Surrogate-model predictions

crystal & symmetry & case & theory & migration barrier [eV] \\
\hline
tetragonal O$_3$SrTi & I4/mcm & diffusion of interstitial phosphorus, 3+ charge state & ML-DFT-r2SCAN & 1.07 \\
β-N$_4$Si$_3$ & P6$_3$/m & migration of the I$_{N}$–Va$_{N}$ pair, 1+ charge state & ML-estimated DFT-HSE06 & 5.19 \\
rock-salt CTa & Fm$\bar{3}$m & migration of the F$_{C}$–Va$_{C}$ pair & ML-predicted DFT-r2SCAN & 2.87 \\
polar orthorhombic HfO$_2$ & Pca2$_1$ & migration of the Be$_{Hf}$–Va$_{Hf}$ pair, 6- charge state & ML-DFT-r2SCAN & 1.83 \\
AlAs & F-43m & P migration by the interstitial mechanism, zinc-blende, charge -1 & estimated DFT-r2SCAN & 0.94 \\
α-quartz GeO$_2$ & P3$_1$21 & diffusion of interstitial carbon, neutral charge state & ML-estimated DFT-r2SCAN & 1.52 \\
LiTaO3 & R3c & S migration by the vacancy mechanism, rhombohedral, on O's site, paired with a vacancy of O, charge 0 & surrogate DFT-HSE06 & 3.56 \\
anatase O$_2$Ti & I4$_1$/amd & diffusion of interstitial iodine, 1+ charge state & ML-predicted DFT-r2SCAN & 1.08 \\
tetragonal O$_2$Zr & P4$_2$/nmc & diffusion of interstitial argon, neutral charge state & estimated DFT-HSE06 & 1.14 \\
3C-CSi & F$\bar{4}$3m & migration of the Bi$_{C}$–Va$_{C}$ pair, 1+ charge state & ML-DFT-HSE06 & 7.03 \\
zircon-type HfO$_4$Si & I4$_1$/amd & migration of the As$_{O}$–Va$_{O}$ pair, 1- charge state & estimated DFT-r2SCAN & 3.81 \\
rutile O$_2$Sn & P4$_2$/mnm & migration of the Fe$_{Sn}$–Va$_{Sn}$ pair, 5- charge state & ML-predicted DFT-r2SCAN & 1.94 \\
rock-salt NZr & Fm$\bar{3}$m & migration of the H$_{Zr}$–Va$_{Zr}$ pair & ML-predicted DFT-r2SCAN & 2.01 \\
Cu2O & Pn-3m & As migration by the interstitial mechanism, cuprite, charge +3 & ML-estimated DFT-HSE06 & 0.89 \\
Si2N2O & Cmc21 & Mn migration by the interstitial mechanism, orthorhombic, charge 0 & estimated DFT-r2SCAN & 0.41 \\
bcc Nb & Im$\bar{3}$m & migration of the Hf$_{Nb}$–Va$_{Nb}$ pair & ML-predicted DFT-r2SCAN & 1.08 \\
zinc-blende GaSb & F$\bar{4}$3m & diffusion of interstitial nickel, 2+ charge state & ML-DFT-r2SCAN & 0.53 \\
hcp Ti & P6$_3$/mmc & migration of the C$_{Ti}$–Va$_{Ti}$ pair & ML-estimated DFT-r2SCAN & 1.51 \\
Si & Fd-3m & Be migration by the vacancy mechanism, diamond-cubic, on Si's site, paired with a vacancy of Si, charge 0 & ML-estimated DFT-r2SCAN & 1.51 \\
wurtzite OZn & P6$_3$mc & diffusion of interstitial nitrogen, neutral charge state & ML-predicted DFT-r2SCAN & 1.69 \\
rock-salt MgO & Fm$\bar{3}$m & diffusion of interstitial sulfur, 2- charge state & ML-predicted DFT-r2SCAN & 1.66 \\
bixbyite O$_3$Sc$_2$ & Ia$\bar{3}$ & diffusion of interstitial carbon, neutral charge state & surrogate DFT-HSE06 & 2.33 \\
zinc-blende SZn & F$\bar{4}$3m & migration of the Re$_{Zn}$–Va$_{Zn}$ pair, 2- charge state & ML-estimated DFT-r2SCAN & 1.7 \\
zinc-blende InP & F$\bar{4}$3m & diffusion of interstitial helium, neutral charge state & estimated DFT-r2SCAN & 0.78 \\